Neural-network predictions for known or invented materials.

compound & space group & theory & result \\
\hline
Cs3CaFe4BiO10 & P1, triclinic & ML-r2SCAN+U & FM stabilisation energy against the most favourable competing order -288 meV per magnetic atom \\
Y2ThRu & Pnma, orthorhombic & ML-r²SCAN & FM stabilisation energy against the most favourable competing order 3 meV per magnetic atom \\
La9Si2Ni10Ge12 & Pmmm, orthorhombic & ML-r²SCAN & imaginary part of the interband dielectric function at 1.25 eV 20.1 \\
BaTaIn & C2/m, monoclinic & ML-r²SCAN & imaginary part of the interband dielectric function at 0.5 eV 34.5 \\